Approximate values from a learned model for real and hypothetical materials

## Ni host with K solute at T = 600 K
ML-DFT-r2SCAN results
free energy of solute segregation to grain boundaries: -2.01 eV

## Tl in Ru at 750 K
ML-DFT-r2SCAN results
free energy of solute segregation to grain boundaries: -0.95 eV